compound & space group & system & theory & remark & result \\
\hline
amorphous Sb27Ge29Si27Te17 & - & - & ML-r2SCAN+rVV10 & a learned potential made the glass & Young's modulus 48 GPa \\
BGaAs₂ & I4̄2d & Be dopant on a B site & ML-HSE06 hybrid DFT & further charges may be stable & transition level above valence band (+1/0) 0.0 eV \\